Machine-learning estimates, not calculations

Crystal & Method & Remark & Work of separation [J/m²] \\
\hline
film of bcc V (111) on tetragonal Ni₃P (110) & surrogate r2SCAN+rVV10 & - & 4.28 \\
Mo (110)/TiO₂ (001) (anatase structure) & surrogate r2SCAN+rVV10 & this method failed a lab check: a work of adhesion's change between two substrates & 2.22 \\
film of trigonal CaMg₂Sb₂ (0001) on rock-salt HoN (100) & surrogate r2SCAN+rVV10 & - & 0.88 \\
film of rhombohedral NiS (02-21) on trigonal CaMg₂Sb₂ (10-11) & surrogate r2SCAN+rVV10 & this method failed a lab check: work of separation & 0.79 \\
film of rhombohedral InSe (0001) on tetragonal Sr₂ZnN₂ (110) & surrogate r2SCAN+rVV10 & - & 0.37 \\
film of tetragonal TaO₂ (110) on tetragonal FeNi (100) & surrogate r2SCAN+rVV10 & - & 1.84 \\
film of CsCl-type TmTl (110) on hexagonal GaN (10-10) & surrogate r2SCAN+rVV10 & this method failed a lab check: work of separation & 2.45 \\
Fm-3m InTe(110) on I-42d AgInSe2(101) & surrogate r2SCAN+rVV10 & this method failed a lab check: work of separation & 0.5 \\
film of tetragonal MoO₂ (100) on cubic SiC₂N₄ (111) & surrogate r2SCAN+rVV10 & this method failed a lab check: work of separation & 1.21 \\
Im-3m K(110) on P-3m1 Ni2In3(01-11) & surrogate r2SCAN+rVV10 & - & 1.01 \\
film of cubic Nb₃Al₂C (100) on cubic Y₂Ti₂O₇ (100) & surrogate r2SCAN+rVV10 & this method failed a lab check: work of separation & 2.21 \\
P63mc CdS(10-10) on Pnma Sr2Sn(101) & surrogate r2SCAN+rVV10 & - & 1.39 \\
film of hexagonal Pt₂Si₃ (10-10) on cubic GaAs (110) & surrogate r2SCAN+rVV10 & this method failed a lab check: work of separation & 1.11 \\
film of tetragonal W₂B (001) on pyrite-type CuS₂ (100) & surrogate r2SCAN+rVV10 & - & 4.7 \\
film of trigonal CaMg₂As₂ (10-11) on monoclinic Ba₃P₁₄ (010) & surrogate r2SCAN+rVV10 & - & 0.4 \\
P63/mmc Sm(0001) on P21/m Ir4Si5(10-1) & surrogate r2SCAN+rVV10 & - & 3.63 \\
film of cubic NbO (100) on hexagonal WC (10-10) & surrogate r2SCAN+rVV10 & - & 6.51 \\
film of CrB-type NiB (111) on hexagonal NdGa₂ (0001) & surrogate r2SCAN+rVV10 & - & 3.23 \\
Fd-3m Ti2C(111) on Im-3m Na(111) & surrogate r2SCAN+rVV10 & - & 1.4 \\
film of hexagonal Hf (10-11) on fcc Ac (100) & surrogate r2SCAN+rVV10 & - & 2.15 \\
C2/m Ti8Se3(001) on Fm-3m Al(110) & surrogate r2SCAN+rVV10 & - & 2.42 \\
film of cubic Mo₃Si (110) on orthorhombic Ca₃SiO (001) & surrogate r2SCAN+rVV10 & this method failed a lab check: work of separation & 2.34 \\
film of cubic V₃Sb (110) on cubic GaP (110) & surrogate r2SCAN+rVV10 & this method failed a lab check: work of separation & 3.91 \\
I4/mcm Mo5Si3(110) on Fm-3m SrCl2(111) & surrogate r2SCAN+rVV10 & this method failed a lab check: work of separation & 0.72 \\
film of cubic Co₂MnSi (111) on fcc Cu (110) & surrogate r2SCAN+rVV10 & - & 3.84 \\
R-3m PtCoO2(01-12) on Pa-3 PdAs2(110) & surrogate r2SCAN+rVV10 & - & 1.7 \\
film of orthorhombic ThSe₂ (001) on cubic BP (100) & surrogate r2SCAN+rVV10 & - & 1.47 \\
film of monoclinic Pd₇Se₂ (10-1) on ZrSi2-type HfGe₂ (010) & surrogate r2SCAN+rVV10 & - & 3.17 \\
film of bcc Nb (110) on D0a TaNi₃ (010) & surrogate r2SCAN+rVV10 & - & 5 \\
film of hexagonal Re (10-11) on tetragonal BaCu₂O₂ (100) & surrogate r2SCAN+rVV10 & this method failed a lab check: work of separation & 2.11 \\
film of tetragonal Ti₂N (111) on orthorhombic YSi (010) & surrogate r2SCAN+rVV10 & - & 2.13 \\
film of tetragonal MoSi₂ (101) on tetragonal CoPt (100) & surrogate r2SCAN+rVV10 & - & 4.31 \\